ML-r²SCAN shifted to the HSE06 gap predicts that In2CS (space group I-42d) has an ordinary index n_o at 589 nm (E ⊥ c) of 3.04.
ML-r²SCAN shifted to the HSE06 gap predicts that K2MoGeO6 (space group P42/m) has an ordinary index n_o at 589 nm (E ⊥ c) of 1.87.
ML-r²SCAN shifted to the HSE06 gap predicts that tetragonal Sb2O4Se (space group P42/nmc) has an ordinary index n_o at 589 nm (E ⊥ c) of 2.50.
ML-r²SCAN shifted to the HSE06 gap gives trigonal sodium tin fluoride (Na2SnF6) (space group P-3m1) an ordinary index n_o at 589 nm (E ⊥ c) of 1.42.